Surrogate-model predictions for real and hypothetical materials.

formula  symmetry  system  method  remark  result
MgAl2Se4  Fd-3m, #227  Al self-interstitial  ML-HSE  further charges may be stable  transition level above valence band (0/-1) 2.74 eV
V3Sn–Si(001) interface, with segregated Cl  -  -  ML-r2SCAN with HSE06 band edges  this method failed a lab check  electron barrier 0.47 eV
K2Ca3Fe8Ni2O20  R-3m, #166  -  ML-r2SCAN+U  -  bulk modulus 158 GPa
(100)-oriented NbAlB2 surface  Cmm2, #35  -  an ML model of the study of adsorption in HSE06 (starting from r2SCAN's structures)  -  adsorption energy of O by HSE06 -1.84 eV
NaHf2TaN4  P63mc  (0001) surface  ML-r²SCAN  -  surface energy 1.01 J/m²
(11-20)-oriented V2Al surface  P63/mmc, #194  -  ML-r²SCAN  -  work function 4.65 eV
(100)-oriented Ti8Al8CoOs7Ru8 surface  F-43m, #216  -  ML-r2SCAN+rVV10  -  surface energy 3.25 J/m²
CoTaP metallic glass (atomic ratio Co:Ta:P = 83:14:3)  -  -  ML-r²SCAN  a learned potential made the glass  density 10.59 g/cm³
Fe(BrO3)3  Fmmm, #69  -  ML-r²SCAN  -  hole mass 5.9 m_e
Na3BSe3  C2/c  -  ML-r²SCAN  without LO-TO splitting  highest zone-center phonon 696 cm⁻¹
SbAl3As4  P-43m, #215  antisite As on the Sb sublattice  ML-DD-RSH-CAM  further charges may be stable  transition level above valence band (0/-1) 1.28 eV
a-SnGeSe (atomic ratio Sn:Ge:Se = 8:20:72)  -  -  ML-r2SCAN+rVV10  a learned potential made the glass  Young's modulus 15.0 GPa
a-Si–Y–O–N (25.2 at.% Si, 14.2 at.% Y, 38.8 at.% O and 21.8 at.% N)  -  -  ML-r²SCAN  a learned potential made the glass  formation energy -2.52 eV/atom
a-Sn–Si–Ga–O (23.8 at.% Sn, 6.1 at.% Si, 4.1 at.% Ga and 66 at.% O)  -  -  ML-r²SCAN  a learned potential made the glass  static dielectric constant 12.3
Na2Al3Tl12F22  I-42m, #121  -  ML-HSE  -  estimated band gap 1.38 eV
SrVF5  C2/c, #15  -  ML-HSE  -  estimated band gap 3.73 eV
amorphous Sb13Ge14P11Se62  -  -  ML-r²SCAN  a learned potential made the glass  static dielectric constant 12.6
CaLuAsO4  I-4, #82  -  ML-r²SCAN  -  electron effective mass 1.79 electron masses
Amm2 BaTiO3(100) on Pnnm CaBr2(110), fit 2  -  -  ML-r2SCAN+rVV10  this method failed a lab check  work of separation 0.50 J/m²
ordered Sr0.2Ca0.8Au  P4/mmm, #123  -  ML-r²SCAN  -  phonon-limited resistivity at 300 K 16.1 μΩ cm
Li3Re5H4O21  P21, #4  -  ML-r2SCAN0  without LO-TO splitting  highest zone-center phonon 3385 cm⁻¹
ScHf5  P-62m  -  ML-r²SCAN  -  bulk modulus 104 GPa
a-Ga–P–O (37.8 at.% Ga, 1.6 at.% P and 60.6 at.% O)  -  -  ML-r2SCAN with HSE06's shift  a learned potential made the glass; this method failed a lab check  estimated Tauc gap 3.45 eV
Nb2P  I4/mcm  (110) surface  ML-r²SCAN  -  work function 3.67 eV
amorphous Co72B28 oxide  -  -  ML-r2SCAN+rVV10  a learned potential made the glass  formation energy -1.85 eV/atom
a-La–Al–Si–O (28.9 at.% La, 8.7 at.% Al, 2 at.% Si and 60.4 at.% O)  -  -  ML-r2SCAN with HSE06's shift  a learned potential made the glass; this method failed a lab check  estimated Tauc gap 5.29 eV
a-In–Zn–Ge–Sn–O (15 at.% In, 10.6 at.% Zn, 9.1 at.% Ge, 4.7 at.% Sn and 60.6 at.% O)  -  -  ML-r2SCAN+rVV10  a learned potential made the glass  Young's modulus 98 GPa
amorphous Ge63Nb31Ti6 oxide  -  -  ML-r2SCAN+rVV10  a learned potential made the glass  Young's modulus 52.1 GPa
cubic Ge(100)/tetragonal La2O2Te(101)  -  -  ML-r2SCAN+rVV10 with HSE06 band edges  -  valence offset (film less substrate) 0.91 eV
Ru  P63/mmc, #194  Ti in dilute solid solution  ML-r²SCAN  -  heat of solution from its element -1.09 eV
Pd(110) contact to ML antimonene  -  -  ML-r2SCAN+rVV10  -  unrelaxed work of separation 3.13 J/m²
Ti-terminated 211 MAX-structured Ti2GaC(0001)/In(101) interface  -  -  ML-r2SCAN+rVV10  this method failed a lab check  work of separation 3.16 J/m²